# Surrogate-model predictions for real and hypothetical materials (not first-principles results)

We ran ML-r²SCAN on triclinic Ag2HfTiO5 in P1 and found that its Fröhlich coupling constant α for electrons is 2.40.
We ran ML-r²SCAN on orthorhombic SrZn(CN2)2 in Pbca and found that its Fröhlich coupling constant α for electrons is 3.14.